Machine-learning estimates, not calculations

{"compound": "HfO2", "space_group": "Pca21", "system": "In on Hf's site next to La on Hf's site", "method": "ML-HSE06", "E_bind (energy cost of separating the pair) for In_Hf^× + La_Hf^× → (In_Hf-La_Hf)^× [eV]": 0.91}